Throughout this document, values are a machine-learned model's estimates of what the named functional would produce, not calculations or measurements. Some random noise has been added.

For the defect-defect binding energy for the Fe interstitial and Na on the C sublattice on neighbouring sites in diamond (remark: all defects neutral), the estimated HSE06 value is 8.1 eV.
Checked the estimated r2SCAN+rVV10 relaxed separation work for Mo(110)/LaAlO3(10-14) (rhombohedral perovskite structure) with an amount of C equivalent to 1/2 ML between film and substrate (remark: this method failed a lab check: a work of adhesion's change between two substrates) and got 1.6 J/m2.
What does estimated r2SCAN give for the interfacial segregation energy (energy at the preferred interface site, taking the semiconductor interior as zero) of amorphous Al0.8Y0.2O1.5 on Ge(001) with one Al atom in an interstitial position at the interface (remark: an idealized interface; a learned potential made the glass)? -4.5 eV.
Estimated HSE06 puts the neutral-pair binding energy for a single F atom replacing C next to a single Mg atom replacing Si in 3C-SiC at 4.5 eV.
Entry for the As_F substitutional defect in the first coordination shell of one P atom in place of a host F atom in fluorite CaF2 (remark: all defects neutral): estimated HSE06 pairwise binding energy = 3.7 eV.
The estimated r2SCAN data give the interfacial segregation energy for the Al_Ge substitutional defect at an interface site in the ZrMo2/Ge(111) stack (remark: an idealized interface) as -0.8 eV.
Result for the vacancy-centred InSb3V cluster in Si (Fd-3m), estimated HSE06 level, overall cluster binding energy (all species neutral, positive when more stable than the fully separated parts): 6.4 eV.
Within estimated HSE06, the neutral-state binding energy for an interstitial Cr atom and the As_S substitutional defect in adjacent positions in the bulk 2H-MoS2 lattice comes to 1.7 eV.
Here the interfacial segregation energy for a substitutional Mg atom located at the Si(001)/TiRh3 boundary (remark: an idealized interface) is given by estimated r2SCAN as -3.88 eV.
Estimated r2SCAN segregation energy (best interface site versus semiconductor bulk, negative values favour pile-up) for B at a site normally held by Si at the buried interface of RhGe-covered Si(001) (remark: an idealized interface): about -0.4 eV.
With estimated r2SCAN, the solute segregation energy (energy with the dopant at its preferred interface site less that with it in the semiconductor) for the Bi_Si substitutional defect at the ZrSi (FeB type)/Si(110) interface (remark: an idealized interface) is -0.49 eV.
Turning to a single S atom replacing Si at the junction of amorphous In0.9P0.1O1.6 and Si(001) (remark: an idealized interface; a learned potential made the glass), the estimated r2SCAN segregation energy (final minus initial energy as the dopant leaves the semiconductor interior for the best interface site) amounts to -1.47 eV.
The estimated HSE06 value of the defect binding energy (pair and separate parts all uncharged, positive means bound) for Si containing Hf at an interstitial site and Cr at a site normally held by Si as nearest neighbours is 2.0 eV.
Note that the estimated r2SCAN segregation energy (energy change on moving the dopant from inside the semiconductor to its most stable interface site) for the Li interstitial at the CaSi/Si(110) interface (remark: an idealized interface) is about -0.4 eV.
